Output of a DFT surrogate for real and hypothetical materials (not simulated directly):

## Cu3Au(100)/InGaN2(100) [wurtzite (11-20)] stack
ML-r2SCAN+rVV10 with HSE06 band edges results
remark: this method failed a lab check
electron barrier height: 0.21 eV

## Ca5Sn2As6 (space group Pbam), interstitial H, in the growth that favours it most
ML-r2SCAN+rVV10 with HSE06 band edges results
remark: further charges may be stable
E_form (EF at midgap): 1.19 eV

## K2Ti7Zn14N4O31 (112) surface (space group No. 91)
ML-r2SCAN+rVV10 results
surface formation energy: 1.17 J m⁻²

## Co2HfGa (100) surface (space group No. 225)
ML-r2SCAN meta-GGA results
workfunction: 4.13 eV

## C12H8CuIN2 (100) surface (space group No. 2)
ML-r2SCAN+rVV10 results
ionization potential (IP): 4.36 eV

## K2HInO4·6H2O (space group No. 9)
ML-r2SCAN meta-GGA results
formation enthalpy: -1.30 eV atom⁻¹

## RuPdIn2 (space group No. 123)
ML-r2SCAN meta-GGA results
estimated energy band gap: 0.00 eV

## ZrTe(10-10)/LaAsTe(001) junction
ML-r2SCAN+rVV10 results
remark: this method failed a lab check
work of separation per unit area: 0.57 J m⁻²

## BO0.6N0.6/InAs interface
ML-r2SCAN with hybrid band edges results
remark: a learned potential made the glass; this method failed a lab check
conduction band offset (CBO, B1O0.6N0.6 minus InAs): 4.78 eV

## MgWPt6 (space group No. 123)
ML-DFT (PBEsol) results
intrinsic resistivity at 300 K: 28.0 μΩ cm

## Zn2SnGeP4 (space group No. 82), B on the Sn site, in the growth that favours it most
ML-r2SCAN with HSE06 band edges results
remark: further charges may be stable
E_form (EF at midgap): 0.86 eV

## Ac3IrC4 (space group C2/m), (40-1) surface
ML-r2SCAN meta-GGA results
surface formation energy: 0.92 J m⁻²